These calculated values have been blurred a little, so none is exact.

For the complex binding energy (positive if bound) for Fermi energy at the valence band edge for F on O's site next to Sn on Zn's site in wurtzite ZnO (P63mc), the approximate HSE06 value is about -1.0 eV.
For Ga on Hf's site next to a vacancy of O in HfZrO4 (Pc, an ordered alloy), the complex binding energy (positive if bound) for Fermi energy at mid-gap at the approximate HSE06 level of theory is about 1.45 eV.
The entry for a defect pair of Sr on the Zr site and Ca on the Zr site (Sr_Zr–Ca_Zr) in baddeleyite (zirconium oxide) (remark: the host may rearrange around Ca_Zr–Sr_Zr(+1); a lower state of Ca_Zr–Sr_Zr(+1) may be missing; the host may rearrange around Ca_Zr(0); the host may rearrange around Sr_Zr(+2)) records the approximate HSE06 complex binding energy (positive if bound) for Fermi level at the host's own trapped hole's level as 1.77 eV.
Here the complex binding energy (positive if bound) for F_i (q = 0) + H_i (q = +1) -> (F_i-H_i) (q = +1) for a defect pair of H at an interstitial site and F at an interstitial site (H_i–F_i) in α-quartz silicon dioxide (remark: F_i can rearrange into a lower defect) is given by approximate r2SCAN as about 0.5 eV.
For the complex binding energy (positive if bound) for Fermi energy at the conduction band edge for a defect pair of Zr on the Si site and Mg on the Si site (Zr_Si–Mg_Si) in α-quartz silicon dioxide, the approximate HSE06 value is about -0.1 eV.
